Estimated by a model fitted to DFT

SiC (F-43m), Mn migration by the vacancy mechanism, 3C, on C's site, paired with a vacancy of C, charge 0 | ML-predicted r2SCAN | migration barrier: 4.88 eV
bulk 2H-WSe2 (P63/mmc, no. 194), interstitial Cr (Cr(i)) diffusion, singly positive | ML-predicted r2SCAN | migration barrier: 0.94 eV
ZrO2 (P42/nmc), La migration by the interstitial mechanism, tetragonal, charge +3 | ML-r2SCAN | migration barrier: 2.39 eV
rutile GeO2 (P42/mnm, no. 136), interstitial As (As(i)) diffusion, net charge +5 | estimated r2SCAN | migration barrier: 1.28 eV
corundum Al2O3 (R-3c, no. 167), diffusion of the As(O)-V(O) complex, singly negative | estimated r2SCAN | migration barrier: 4.8 eV
rhombohedral YOF (R-3m, no. 166), diffusion of the Ta(Y)-V(Y) complex, doubly negative | ML-r2SCAN | migration barrier: 3.31 eV
garnet Y3Al5O12 (Ia-3d, no. 230), interstitial Cr (Cr(i)) diffusion, triply positive | ML-predicted HSE06 | migration barrier: 1.2 eV
monoclinic HfO2 (P21/c, no. 14), interstitial C (C(i)) diffusion, doubly positive | ML-estimated HSE06 | migration barrier: 1.43 eV